compound & theory & remark & electron barrier from the first layer into the second [eV] \\
\hline
junction between Si$_{0.375}$Ge$_{0.625}$ and Si$_{0.78125}$Ge$_{0.21875}$, coherently strained to (001)-oriented Si$_{0.375}$Ge$_{0.625}$ & ML-HSE06 + spin-orbit coupling & this method failed a lab check & -0.4 \\
junction between Mg$_{0.125}$Zn$_{0.875}$O and In$_{0.1875}$Al$_{0.3125}$Ga$_{0.5}$N, coherently strained to (0001)-oriented GaN & ML-HSE06 + spin-orbit coupling & this method failed a lab check & 0.0 \\
junction between InP$_{0.875}$Sb$_{0.125}$ and In$_{0.3125}$Ga$_{0.6875}$As, coherently strained to (001)-oriented InAs & ML-HSE06 + spin-orbit coupling & this method failed a lab check & -0.3 \\
GaSb/Cd0.3125Mg0.6875Se on InP(001) & ML-HSE06 + spin-orbit coupling & this method failed a lab check & -0.3 \\
junction between GaAs$_{0.25}$P$_{0.75}$ and Si$_{0.875}$Sn$_{0.125}$, coherently strained to (001)-oriented Si & ML-HSE06 + spin-orbit coupling & this method failed a lab check & -0.5 \\
junction between In$_{0.75}$Ga$_{0.25}$As$_{0.625}$Sb$_{0.375}$ and InAs, coherently strained to (001)-oriented Al$_{0.8125}$Ga$_{0.1875}$Sb & ML-HSE06 + spin-orbit coupling & this method failed a lab check & -0.2 \\
CdSe/Zn0.5Mg0.5Te on AlAs0.25Sb0.75(001) & ML-HSE06 + spin-orbit coupling & this method failed a lab check & 1.6 \\
junction between InN and AlN, coherently strained to (10$\bar{1}$0)-oriented Al$_{0.375}$Ga$_{0.625}$N & ML-HSE06 + spin-orbit coupling & this method failed a lab check & 1.7 \\
junction between InP and In$_{0.125}$Al$_{0.75}$Ga$_{0.125}$As$_{0.625}$Sb$_{0.375}$, coherently strained to (001)-oriented InP & ML-HSE06 + spin-orbit coupling & this method failed a lab check & 0.7 \\
junction between In$_{0.6875}$Ga$_{0.3125}$P and Ge, coherently strained to (001)-oriented GaAs & ML-HSE06 + spin-orbit coupling & this method failed a lab check & 0.0 \\
junction between Si$_{0.5625}$Ge$_{0.40625}$Sn$_{0.03125}$ and Si$_{0.5}$Ge$_{0.5}$, coherently strained to (001)-oriented Si$_{0.25}$Ge$_{0.75}$ & ML-HSE06 + spin-orbit coupling & this method failed a lab check & 0.0 \\
junction between In$_{0.0625}$Ga$_{0.9375}$As$_{0.8125}$P$_{0.1875}$ and AlAs$_{0.8125}$P$_{0.1875}$, coherently strained to (110)-oriented GaAs & ML-HSE06 + spin-orbit coupling & this method failed a lab check & 0.0 \\